1. YSi/N-terminated diamond(111): ML-r2SCAN interface energy per unit area 3.85 J m-2
2. Nb3Ir on Ge(111): ML-r2SCAN interface energy per unit area 0.75 J m-2